Surrogate-model predictions

When Zn on Zr's site next to interstitial Cu in monoclinic ZrO2 in P21/c is calculated with ML-predicted HSE06 hybrid DFT, the complex binding energy (Zn(Zr)^{2-} + Cu(i)^{-} → (Zn(Zr)–Cu(i))^{3-}, > 0 is attractive) is 0.35 eV.
When a Co–Al defect pair (Co(i)–Al(Ga)) in wurtzite GaN is calculated with ML-estimated HSE06 hybrid DFT, the complex binding energy (neutral pair from neutral constituents, > 0 is attractive) is 0 eV.
We ran ML-predicted HSE06 hybrid DFT on a K–Ge defect pair (K(i)–Ge(Al)) in corundum (Al2O3) and found that its complex binding energy (Ge(Al)^{-} + K(i)^{+} → (Ge(Al)–K(i))^{0}, > 0 is attractive) is 0.88 eV.
When a Sc–B defect pair (Sc(Si)–B(Si)) in beta-SiC is calculated with estimated HSE06 hybrid DFT, the complex binding energy (p-type limit, EF = Ev, > 0 is attractive) is 1.03 eV.
We ran estimated HSE06 hybrid DFT on a N–Li defect pair (N(O)–Li(Hf)) in monoclinic HfO2 in P21/c, monoclinic and found that its complex binding energy (Li(Hf)^{-} + N(O)^{-} → (Li(Hf)–N(O))^{2-}, > 0 is attractive) is 1.42 eV.